{"formula": "cubic Ca(100) on top of antiferroelectric PbZrO3(001)", "xc": "ML-r2SCAN+rVV10 with HSE06 band edges", "remark": "this method failed a lab check", "barrier height ΦBn [eV]": -0.1}
{"formula": "orthorhombic KBiC2O6", "sg": "Pmmm", "case": "T = 300 K", "xc": "ML-r2SCAN", "phonon thermal conductivity of the isotopically pure crystal [W/mK]": 1.2}
{"formula": "Fr2Ag2SiTe4", "sg": "Ibam", "xc": "ML-G0W0 with spin-orbit coupling", "predicted bandgap energy [eV]": 2.1}
{"formula": "CeCoSi2", "sg": "Cmcm", "case": "Si and Co on each other's sites, charge: 0", "xc": "ML-r2SCAN", "total energy change on exchanging the positions of two nearby atoms [eV]": 1.0}
{"formula": "monoclinic FeHf4Si3P2", "sg": "P21/m", "xc": "ML-r2SCAN", "shear elastic modulus [GPa]": 98}
{"formula": "KAl2(PO4)2F·4H2O", "sg": "Pba2", "xc": "ML-r2SCAN+rVV10", "predicted bandgap energy [eV]": 6.0}
{"formula": "tetragonal ZnSnAs2(100)/rhombohedral CuAlO2(11-20) heterostructure, lattice match 2", "xc": "ML-r2SCAN+rVV10 with HSE06 band edges", "VBO (ZnSnAs2 relative to CuAlO2) [eV]": 1.3}
{"formula": "orthorhombic InTlCs2As2", "sg": "Ibam", "case": "Cs self-interstitial", "xc": "ML-HSE06", "remark": "further charges may be stable", "transition level ε(+/0) measured from the VBM [eV]": 0.7}
{"formula": "rhombohedral FeY(10-11) slab", "sg": "R-3m", "xc": "ML-r2SCAN", "DFT-r2SCAN adsorption energy of atomic hydrogen [eV]": -0.9}
{"formula": "hexagonal AuK5As2(0001) slab", "sg": "P63/mmc", "case": "from the bulk band edges", "xc": "ML-HSE06", "VBM depth below vacuum [eV]": 2.1}
{"formula": "CaIn2O4", "sg": "C2/m", "xc": "ML-r2SCAN+rVV10", "formation enthalpy [eV atom⁻¹]": -2.3}
{"formula": "Ni3Be4Ge2", "sg": "R3m", "xc": "ML-PBEsol", "shear elastic modulus [GPa]": 69}
{"formula": "La3Sc2Ag15Te5", "sg": "P3221", "case": "(01-11) surface", "xc": "ML-r2SCAN", "electron work function [eV]": 3.7}
{"formula": "monoclinic Bi2Pb2O7", "sg": "P21/c", "xc": "ML-HSE06", "predicted bandgap energy [eV]": 1.7}
{"formula": "Ta(110) on W-ended WC(0001) (tungsten carbide structure)", "xc": "ML-r2SCAN+rVV10", "remark": "this method failed a lab check", "interfacial work of separation [J m-2]": 5.6}
{"formula": "Ru(0001) on N-ended Ta2N(0001) (ε-Fe2N structure)", "xc": "ML-r2SCAN+rVV10", "remark": "this method failed a lab check", "interfacial work of separation [J m-2]": 3.1}